# Properties predicted by machine learning for known or invented materials

At the ML-DFT-r2SCAN level, a film of NiRu on a-ZrO2 (remark: a learned potential made the glass; this method failed a lab check) shows an effective gate work function φ_m,eff of 4.4 eV. According to ML-DFT-r2SCAN, a film of crystalline Ni3Ir on a-Al2O3 (remark: a learned potential made the glass; this method failed a lab check) has an effective gate work function φ_m,eff of 5.0 eV. According to ML-DFT-r2SCAN, crystalline W3TaN4 on amorphous HfO2 (remark: a learned potential made the glass; this method failed a lab check) has an effective gate work function φ_m,eff of 4.7 eV. At the ML-DFT-r2SCAN level, crystalline Pt3Nb on amorphous HfO2 (remark: a learned potential made the glass; this method failed a lab check) shows an effective gate work function φ_m,eff of 4.7 eV. At the ML-DFT-r2SCAN level, a film of PtZn on a-Al2O3 (remark: a learned potential made the glass; this method failed a lab check) shows an effective gate work function φ_m,eff of 4.3 eV. According to ML-DFT-r2SCAN, a film of crystalline Ru3Al on a-ZrO2, interfacial oxygen 7 nm⁻² (remark: a learned potential made the glass; this method failed a lab check) has an effective gate work function φ_m,eff of 4.8 eV. According to ML-DFT-r2SCAN, Be on amorphous ZrO2 (remark: a learned potential made the glass; this method failed a lab check) has an effective gate work function φ_m,eff of 3.7 eV. According to ML-DFT-r2SCAN, a film of crystalline TaWN2 on a-ZrO2, interfacial oxygen 4.5 nm⁻² (remark: a learned potential made the glass; this method failed a lab check) has an effective gate work function φ_m,eff of 4.4 eV. At the ML-DFT-r2SCAN level, a film of crystalline W3TaC4 on a-SiO2 (remark: a learned potential made the glass; this method failed a lab check) shows an effective gate work function φ_m,eff of 4.2 eV. At the ML-DFT-r2SCAN level, a film of largely disordered Cu3Zr on a-HfSiO4 (remark: a learned potential made the glass; this method failed a lab check) shows an effective gate work function φ_m,eff of 4.0 eV. According to ML-DFT-r2SCAN, crystalline Ir3Pt on amorphous Al2O3 with 7 O/nm² between them (remark: a learned potential made the glass; this method failed a lab check) has an effective gate work function φ_m,eff of 6.5 eV. At the ML-DFT-r2SCAN level, a film of Sr3Cd on a-ZrO2 (remark: a learned potential made the glass; this method failed a lab check) shows an effective gate work function φ_m,eff of 3.5 eV. At the ML-DFT-r2SCAN level, a film of PbSn on a-ZrO2, interfacial oxygen 4.5 nm⁻² (remark: a learned potential made the glass; this method failed a lab check) shows an effective gate work function φ_m,eff of 4.6 eV. At the ML-DFT-r2SCAN level, a film of Mo3Be on a-Al2O3 (remark: a learned potential made the glass; this method failed a lab check) shows an effective gate work function φ_m,eff of 4.0 eV. According to ML-DFT-r2SCAN, a film of crystalline Ni3Si on a-ZrO2 (remark: a learned potential made the glass; this method failed a lab check) has an effective gate work function φ_m,eff of 4.3 eV. According to ML-DFT-r2SCAN, a film of Tc3Pd on a-HfO2 (remark: a learned potential made the glass; this method failed a lab check) has an effective gate work function φ_m,eff of 4.3 eV. According to ML-DFT-r2SCAN, Au3Pt on amorphous Al2O3 (remark: a learned potential made the glass; this method failed a lab check) has an effective gate work function φ_m,eff of 5.2 eV. At the ML-DFT-r2SCAN level, a film of crystalline Tc3Pt on a-Al2O3, interfacial oxygen 2 nm⁻² (remark: a learned potential made the glass; this method failed a lab check) shows an effective gate work function φ_m,eff of 4.9 eV. According to ML-DFT-r2SCAN, a film of Ta3Mn on a-SiO2 (remark: a learned potential made the glass; this method failed a lab check) has an effective gate work function φ_m,eff of 4.0 eV. According to ML-DFT-r2SCAN, a film of SnV on a-HfO2, interfacial oxygen 2 nm⁻² (remark: a learned potential made the glass; this method failed a lab check) has an effective gate work function φ_m,eff of 4.3 eV. According to ML-DFT-r2SCAN, a film of crystalline MoPd on a-Al2O3, interfacial oxygen 4.5 nm⁻² (remark: a learned potential made the glass; this method failed a lab check) has an effective gate work function φ_m,eff of 5.2 eV. According to ML-DFT-r2SCAN, a film of crystalline HfC on a-SiO2 (remark: a learned potential made the glass; this method failed a lab check) has an effective gate work function φ_m,eff of 4.3 eV. At the ML-DFT-r2SCAN level, a film of crystalline TaLa on a-HfO2 (remark: a learned potential made the glass; this method failed a lab check) shows an effective gate work function φ_m,eff of 3.4 eV. According to ML-DFT-r2SCAN, Co3Nb on amorphous Al2O3 (remark: a learned potential made the glass; this method failed a lab check) has an effective gate work function φ_m,eff of 4.2 eV.